Sr2PtGa8 (#123) by ML-r2SCAN => ħω of the lowest plasmon 13.2 eV
TeOF2 (#4) by ML-r2SCAN => maximum e_31,f of a clamped film 0.90 C/m²